Output of a DFT surrogate for real and hypothetical materials.

Q: What does ML-r²SCAN+U give for Dy2NiPtO6 (space group P2_1/c) (evaluated at temperature T = 300 K)?
A: The Λ_median of heat-carrying phonons is 48 nm.

Q: What does ML-DFT-r2SCAN give for Rb6Mo9Se2SO36 (space group P2_1/m) (evaluated at temperature T = 300 K)?
A: The Λ_median of heat-carrying phonons is 3.26 nm.

Task: estimate the ML-DFT-r2SCAN result for LaBiO3 (space group Pnma) (evaluated at temperature T = 300 K).
Answer: Λ_median of heat-carrying phonons 17.3 nm

Q: What does ML-DFT-r2SCAN give for Rb3CuZn2Mo4O16 (space group I-42d) (evaluated at temperature T = 300 K)?
A: The Λ_median of heat-carrying phonons is 4.1 nm.

Task: estimate the ML-DFT-r2SCAN result for K2CaTa2O7 (space group I4/mmm) (evaluated at temperature T = 300 K).
Answer: Λ_median of heat-carrying phonons 10.3 nm

Q: What does ML-DFT-r2SCAN give for CuGe2Sb3Se7 (space group P-3m1) (evaluated at temperature T = 300 K)?
A: The Λ_median of heat-carrying phonons is 6.7 nm.

Task: estimate the ML-DFT-r2SCAN result for CdZn3S4 (space group Pmn21) (at 300 K).
Answer: Λ_median of heat-carrying phonons 255 nm

Q: What does ML-DFT-r2SCAN give for SbAuOSe (space group Cmme) (evaluated at temperature T = 300 K)?
A: The Λ_median of heat-carrying phonons is 5.8 nm.